# Predictions of a model fitted to DFT for possibly hypothetical materials (not calculations)

Calculations on monolayer PbI2/TiTe2 with ML-r2SCAN+rVV10 yield an unrelaxed interfacial cleavage energy of 0.2 J/m².

Calculations on monolayer PtSe2 on TiSe2 with ML-r2SCAN+rVV10 yield an unrelaxed interfacial cleavage energy of 0.3 J/m².

Calculations on monolayer Sb2Te3 on Bi(0001) with ML-r2SCAN+rVV10 yield an unrelaxed interfacial cleavage energy of 0.3 J/m².

Calculations on monolayer MoS2/Pt(100) with ML-r2SCAN+rVV10 yield an unrelaxed interfacial cleavage energy of 1.7 J/m².

With ML-r2SCAN+rVV10, we obtain for monolayer BiOCl on Tl(10-10) an unrelaxed interfacial cleavage energy of 0.3 J/m².

Calculations on monolayer PdSe2/Ag(111) with ML-r2SCAN+rVV10 yield an unrelaxed interfacial cleavage energy of 1.0 J/m².

Calculations on monolayer GaS/ZrSiS with ML-r2SCAN+rVV10 yield an unrelaxed interfacial cleavage energy of 0.3 J/m².

Calculations on monolayer PtTe2 on TaC(100) with ML-r2SCAN+rVV10 yield an unrelaxed interfacial cleavage energy of 1.0 J/m².